Rough figures, taken from calculations and perturbed at random

approximate HSE06 run on monoclinic HfO2, nearest-neighbor Ti_Hf–Ca_Hf pair finished: binding energy (positive if they attract) (Ca_Hf(-2) + Ti_Hf(0) → Ca_Hf–Ti_Hf(-2)) = 0.51 eV
approximate HSE06 run on monoclinic ZrO2 (#14), nearest-neighbor Ti_Zr–N_O pair finished: transition level above valence band (+2/-1) = 1.7 eV
approximate r2SCAN run on Al2O3 (#12), interstitial Zn (Zn_i) diffusion, θ-phase, q=+2 finished: migration barrier (along [0 1 0]) = 1.34 eV
approximate HSE06 run on 4H-SiC, nearest-neighbor Ga_Si–Cl_C pair finished: transition level above valence band (+1/0) = 2.36 eV
approximate HSE06 run on beta-Ga2O3, nearest-neighbor Ti_Ga–Cl_O pair finished: transition level above valence band (+2/+1) = 2.98 eV